ML estimates for real and hypothetical materials.

ML-DFT (r2SCAN) run on MgFeP in P4/nmm finished: plasma frequency = 2.0 eV
ML-r²SCAN+rVV10, from the Fermi surface run on Ra₂MnH₆ in Fm3̄m finished: direction-averaged plasma frequency = 1.0 eV
ML-DFT (r2SCAN) run on Ga₃Ru in Cmcm finished: plasma frequency = 3.7 eV
ML-DFT (r2SCAN) run on Li₇Al₈SiIr₄ in R3m finished: plasma frequency = 4.5 eV
ML-r²SCAN, from the Fermi surface run on BeNi₂ in Immm finished: direction-averaged plasma frequency = 5.7 eV
ML-DFT (r2SCAN) run on CaMgBe in I4/mmm finished: plasma frequency = 4.8 eV
ML-DFT (r2SCAN) run on SrLu3Cd2Ni3Ge5 in I4/mmm finished: plasma frequency = 3.0 eV
ML-r²SCAN+rVV10 run on Ta₂MnNbAu₂S₈ in P3̄m1 finished: plasma frequency = 2.1 eV
ML-r²SCAN, from the Fermi surface run on V₄NbRu in Cmmm finished: direction-averaged plasma frequency = 5.5 eV
ML-DFT (r2SCAN) run on ThMn₂Al₅Te₂Pb₂ in Cmmm finished: plasma frequency = 2.5 eV
ML-DFT (r2SCAN) run on CaLa₂SnC in P4/mmm finished: plasma frequency = 1.4 eV
ML-DFT (r2SCAN) run on FeCoRh₄Ga₂ in P4/mmm finished: plasma frequency = 4.2 eV
ML-DFT (r2SCAN) run on Rb₃Cu₄Hg₂ in C2/m finished: plasma frequency = 3.5 eV
ML-DFT (r2SCAN) run on Ca₃AlGa₃Sn₂ in P6̄2m finished: plasma frequency = 3.9 eV
ML-DFT (r2SCAN) run on Hf₄ZnC₂Bi₂ in R3m finished: r2SCAN plasma frequency = 4.3 eV
ML-DFT (r2SCAN) run on Fe₅Mo₃ in P4/mmm finished: plasma frequency = 4.4 eV
ML-r²SCAN+rVV10 run on Li5PdAuO2 in P4/mmm finished: plasma frequency = 3.7 eV
ML-DFT (r2SCAN) run on AcTaTiIr2O10 in F-43m finished: plasma frequency = 1.1 eV
ML-DFT (r2SCAN) run on MgPdZn2 in P4/mmm finished: plasma frequency = 7.7 eV
ML-DFT (r2SCAN) run on SrRhAl₄ in Pmma finished: plasma frequency = 3.8 eV
ML-DFT (r2SCAN) run on Mn₃Sb₂Pd₆Rh in I4/m finished: plasma frequency = 3.9 eV
ML-DFT (r2SCAN) run on MgIn₂Al in P4/mmm finished: plasma frequency = 9.3 eV
ML-r²SCAN+U run on AgCrNpO₆ in P3̄1c finished: plasma frequency = 1.0 eV
ML-DFT (r2SCAN) run on CaYAg₄ in Cmmm finished: plasma frequency = 4.7 eV